Within ML-r²SCAN with HSE06's shift, non-crystalline Sn0.39Ge0.31In0.17Zn0.13Ox (remark: a learned potential made the glass; this method failed a lab check) is found to have a predicted optical gap E_opt from Tauc extrapolation of 2.59 eV.
non-crystalline Mg–As–Se (42 at.% Mg, 27 at.% As and 31 at.% Se) was studied in ML-r²SCAN with HSE06's shift (remark: a learned potential made the glass; this method failed a lab check), where its predicted optical gap E_opt from Tauc extrapolation equals 2.22 eV.
Within ML-r²SCAN with HSE06's shift, non-crystalline As–Sb–Te (29 at.% As, 12 at.% Sb and 59 at.% Te) (remark: a learned potential made the glass; this method failed a lab check) is found to have a predicted optical gap E_opt from Tauc extrapolation of 0.65 eV.
non-crystalline Ge–Sb–Te–Se (34 at.% Ge, 13 at.% Sb, 39 at.% Te and 14 at.% Se) was studied in ML-r²SCAN with HSE06's shift (remark: a learned potential made the glass; this method failed a lab check), where its predicted optical gap E_opt from Tauc extrapolation equals 0.54 eV.
amorphous In74Ga14Ge10W2 oxide was studied in ML-r²SCAN with HSE06's shift (remark: a learned potential made the glass; this method failed a lab check), where its predicted optical gap E_opt from Tauc extrapolation equals 2.44 eV.
amorphous Fe54Ta46 oxide was studied in ML-r²SCAN with HSE06's shift (remark: a learned potential made the glass; this method failed a lab check), where its predicted optical gap E_opt from Tauc extrapolation equals 4.25 eV.
amorphous Hf48Co44Sr8 oxide was studied in ML-r²SCAN with HSE06's shift (remark: a learned potential made the glass; this method failed a lab check), where its predicted optical gap E_opt from Tauc extrapolation equals 4.13 eV.
Within ML-r²SCAN with HSE06's shift, non-crystalline Zr–As (33 at.% Zr and 67 at.% As) (remark: a learned potential made the glass; this method failed a lab check) is found to have a predicted optical gap E_opt from Tauc extrapolation of 2.03 eV.
non-crystalline AlLiLuOx (Al:Li:Lu = 76:15:9) was studied in ML-r²SCAN with HSE06's shift (remark: a learned potential made the glass; this method failed a lab check), where its predicted optical gap E_opt from Tauc extrapolation equals 5.64 eV.
non-crystalline Si–As–Se (45 at.% Si, 30 at.% As and 25 at.% Se) was studied in ML-r²SCAN with HSE06's shift (remark: a learned potential made the glass; this method failed a lab check), where its predicted optical gap E_opt from Tauc extrapolation equals 1.53 eV.
non-crystalline Ge–Si–Te (15 at.% Ge, 49 at.% Si and 36 at.% Te) was studied in ML-r²SCAN with HSE06's shift (remark: a learned potential made the glass; this method failed a lab check), where its predicted optical gap E_opt from Tauc extrapolation equals 0.83 eV.
Within ML-r²SCAN with HSE06's shift, amorphous Y55Hf26Ti19 oxide (remark: a learned potential made the glass; this method failed a lab check) is found to have a predicted optical gap E_opt from Tauc extrapolation of 4.53 eV.
non-crystalline titanium germanium hafnium oxide (Ge/(Ti+Ge+Hf) = 0.33, Hf/(Ti+Ge+Hf) = 0.09) was studied in ML-r²SCAN with HSE06's shift (remark: a learned potential made the glass; this method failed a lab check), where its predicted optical gap E_opt from Tauc extrapolation equals 4.27 eV.
Within ML-r²SCAN with HSE06's shift, non-crystalline Sn0.67Al0.15Si0.1W0.08Ox (remark: a learned potential made the glass; this method failed a lab check) is found to have a predicted optical gap E_opt from Tauc extrapolation of 3.17 eV.
non-crystalline In–Sn–Si–Te (13 at.% In, 12 at.% Sn, 33 at.% Si and 42 at.% Te) was studied in ML-r²SCAN with HSE06's shift (remark: a learned potential made the glass; this method failed a lab check), where its predicted optical gap E_opt from Tauc extrapolation equals 0.66 eV.
non-crystalline SiSrOx (Si:Sr = 79:21) was studied in ML-r²SCAN with HSE06's shift (remark: a learned potential made the glass; this method failed a lab check), where its predicted optical gap E_opt from Tauc extrapolation equals 6.55 eV.